In0.25Al0.75As0.875Sb0.125–In0.4375Al0.5625As heterointerface (substrate: InP(001))
functional: ML-HSE06 with spin–orbit coupling
predicted bandgap of the first layer: 1.66 eV

In0.8125Ga0.1875As–In0.6875Al0.3125As heterointerface (substrate: In0.75Al0.25As(001))
functional: ML-HSE06 with spin–orbit coupling
predicted bandgap of the first layer: 0.385 eV

In0.8125Ga0.1875P–In0.0625Ga0.9375As0.875P0.125 heterointerface (substrate: In0.75Al0.25P(110))
functional: ML-HSE06 with spin–orbit coupling
predicted bandgap of the first layer: 1.55 eV

GaSb–In0.875Al0.125P heterointerface (substrate: GaSb(001))
functional: ML-HSE06 with spin–orbit coupling
predicted bandgap of the first layer: 0.59 eV

InP0.5Sb0.5–InAs0.6875P0.3125 heterointerface (substrate: In0.1875Ga0.8125As(001))
functional: ML-HSE06 with spin–orbit coupling
predicted bandgap of the first layer: 0.454 eV

In0.3125Ga0.6875As–In0.0625Al0.3125Ga0.625P heterointerface (substrate: GaAs0.875P0.125(001))
functional: ML-HSE06 with spin–orbit coupling
predicted bandgap of the first layer: 0.89 eV

In0.625Ga0.375As/GaAs on InP(001)
functional: ML-HSE06 with spin–orbit coupling
predicted bandgap of the first layer: 0.525 eV

Al0.875Ga0.125As–In0.375Al0.625P heterointerface (substrate: GaP(001))
functional: ML-HSE06 with spin–orbit coupling
predicted bandgap of the first layer: 1.59 eV

InP/Hg0.0625Cd0.9375S on InP(001)
functional: ML-HSE06 with spin–orbit coupling
predicted bandgap of the first layer: 1.41 eV

In0.5Ga0.5As–In0.5Al0.5P heterointerface (substrate: Al0.25Ga0.75As(001))
functional: ML-HSE06 with spin–orbit coupling
predicted bandgap of the first layer: 0.76 eV

InAs/In0.375Al0.625As0.125Sb0.875 on GaSb(001)
functional: ML-HSE06 with spin–orbit coupling
predicted bandgap of the first layer: 0.262 eV

In0.1875Ga0.8125N–In0.125Al0.5Ga0.375N heterointerface (substrate: In0.1875Al0.8125N(10−10))
functional: ML-HSE06 with spin–orbit coupling
predicted bandgap of the first layer: 2.51 eV

In0.75Ga0.25As0.6875P0.3125–In0.9375Ga0.0625P heterointerface (substrate: AlSb(001))
functional: ML-HSE06 with spin–orbit coupling
predicted bandgap of the first layer: 0.293 eV

InAs0.375P0.625–In0.875Ga0.125As heterointerface (substrate: GaAs0.125Sb0.875(001))
functional: ML-HSE06 with spin–orbit coupling
predicted bandgap of the first layer: 0.79 eV

AlAs0.5P0.5–AlSb heterointerface (substrate: InAs(110))
functional: ML-HSE06 with spin–orbit coupling
predicted bandgap of the first layer: 0.86 eV

MgS/In0.875Ga0.125As on GaAs(001)
functional: ML-HSE06 with spin–orbit coupling
predicted bandgap of the first layer: 4.60 eV

Si0.34375Ge0.65625–Sn heterointerface (substrate: Si(001))
functional: ML-HSE06 with spin–orbit coupling
predicted bandgap of the first layer: 0.68 eV

Mg0.1875Zn0.8125O–Mg0.375Zn0.625O heterointerface (substrate: ZnO(0001))
functional: ML-HSE06 with spin–orbit coupling
predicted bandgap of the first layer: 2.90 eV

Al0.5625Ga0.4375As–GaAs0.8125Sb0.1875 heterointerface (substrate: GaAs(001))
functional: ML-HSE06 with spin–orbit coupling
predicted bandgap of the first layer: 1.96 eV

Si0.375Ge0.625–In0.3125Al0.375Ga0.3125P heterointerface (substrate: InP(001))
functional: ML-HSE06 with spin–orbit coupling
predicted bandgap of the first layer: 0.388 eV

In0.25Al0.75As0.4375Sb0.5625–In0.625Al0.375As heterointerface (substrate: AlAs(001))
functional: ML-HSE06 with spin–orbit coupling
predicted bandgap of the first layer: 0.92 eV

Hg0.5Mg0.5S–InAs0.3125P0.6875 heterointerface (substrate: GaAs(001))
functional: ML-HSE06 with spin–orbit coupling
predicted bandgap of the first layer: 1.98 eV

Cd0.0625Mg0.9375Se–In0.4375Al0.375Ga0.1875As heterointerface (substrate: In0.5Al0.5As(001))
functional: ML-HSE06 with spin–orbit coupling
predicted bandgap of the first layer: 3.32 eV

Hg0.5Cd0.5Te–CdSe0.375Te0.625 heterointerface (substrate: Zn0.375Cd0.625Te(001))
functional: ML-HSE06 with spin–orbit coupling
predicted bandgap of the first layer: 0.403 eV